Estimates, from a fitted model

For each compound: ML-estimated Debye temperature Θ_D [kelvin]; ML-estimated melting point [kelvin]; ML-estimated formation enthalpy [eV/atom]; ML-estimated Young's modulus [GPa]
Ni₂(CrO₄)(OH)₂ 466, 1100, -1.4, 99
P₂Pt₃ 237, 1300, -0.49, 141
Ni₀.₇Cu₀.₃ 426, 1400, -0.02, 192
CuRe₂H₆ 347, 840, 0.09, 114
MnTiNi₂P₂ 475, 1500, -0.9, 232
Na₂Cr₃Sb₃ 200, 1100, -0.23, 47.7
Si₄MoNi₃ 508, 1500, -0.47, 246
Ti₂AlC₀.₈₂N₀.₁₈ 703, 2200, -0.8, 272